Provenance: each value below was estimated by a machine-learned model emulating the named method, and none was calculated or measured. Some random noise has been added.

In this work, the neutral complex binding energy for the Ti_i defect adjacent to a vacant O site in ZnO (P63mc) at the surrogate HSE06 level is 0.8 eV.
Turning to the interface between Cu(111) and B-ended TaB2(0001) (aluminium diboride structure) containing 0.38 ML of P (remark: this method has passed no lab check, and failed one on pairs that react), the surrogate r2SCAN+rVV10 relaxed adhesion energy (work per area to split the interface, minimized over which surface keeps the impurity) amounts to about 1.58 J/m².
For the relaxed film-substrate work of separation of the W(110)/TiN(001) (rock salt structure) stack with 0.56 ML of O between the layers (remark: not checked against measurements), surrogate r2SCAN yields 1.5 J/m2.
With the surrogate HSE06 functional, the defect-defect binding energy for the nearest-neighbour configuration of S substituting for N and the Cu_B substitutional defect in bulk hexagonal BN (remark: all defects neutral) works out to 6.3 eV.
This section concerns δ-MoN-type MoN(0001) covered first with 7.0 atoms of H per square nanometre and then with Os(0001) (remark: not checked against measurements), whose interfacial work of separation (both surfaces relaxed, impurity retained by the one that binds it more strongly) in surrogate r2SCAN is about 1.94 J/m².
Here the work of separation (relaxed, with the impurity staying on whichever surface gives the lower energy) for an interface holding 6.8 atoms/nm² of O between Pd(111) and Si3N4(10-10) (β-silicon nitride structure) (remark: this method failed its lab check) is given by surrogate r2SCAN+rVV10 as about 2.0 J/m2.
For reference, the surrogate r2SCAN bulk-to-interface transfer energy (dopant energy at the best interface site minus that in the semiconductor) for BaGe6 on Si(001) with one F atom in an interstitial position at the interface (remark: an idealized interface) is about -2.80 eV.
The surrogate HSE06 functional places the pairwise binding energy for SiC (P63mc) with the F_C substitutional defect sitting right next to the Ta_i defect (remark: all defects neutral) at 3.3 eV.
For an interstitial Pd atom immediately neighbouring S at an interstitial site in silicon, the defect-pair binding energy (all species neutral, positive for attraction) at the surrogate HSE06 level of theory is 0.9 eV.
At the surrogate HSE06 level, the binding energy for one Li atom in place of a host Zn atom paired with a single P atom replacing Zn at nearest-neighbour distance in ZnSe (F-43m) (remark: all defects neutral) is 2.4 eV.
Our surrogate HSE06 estimate of the total vacancy-dopant binding energy for the vacancy-centred Sn2NV cluster in germanium (remark: all defects neutral) is about 2.95 eV.
For the work of separation (relaxed, with the impurity staying on whichever surface gives the lower energy) of a layer of Ir(111) on a substrate of antifluorite-type Na2O(111) with H at an areal density of 1.9 nm^-2 sandwiched between them (remark: not checked against measurements), surrogate r2SCAN yields 1.3 J/m².
The bulk-to-interface transfer energy (dopant energy at the best interface site minus that in the semiconductor) that surrogate r2SCAN assigns to interstitial Zn located at the Ge(001)/La3Sn7 boundary (remark: an idealized interface) is -1.99 eV.
